Estimated by a model fitted to DFT

| Formula | Method | Remark | Work of separation [J/m²] |
|---|---|---|---|
| film of Fd-3m HfMo2(110) on Pm-3n Nb3Te(110) | surrogate r2SCAN+rVV10 | - | 6.45 |
| film of Fm-3m AcH2(111) on P63/mmc Lu(0001) | surrogate r2SCAN+rVV10 | - | 1.8 |
| Pm-3m NbRh3(110) on F-43m YPtSb(110) | surrogate r2SCAN+rVV10 | this method failed a lab check: work of separation | 3.31 |
| film of Pm-3n V3Si(100) on Pm-3m Sr3BiN(100) | surrogate r2SCAN+rVV10 | this method failed a lab check: work of separation | 2.08 |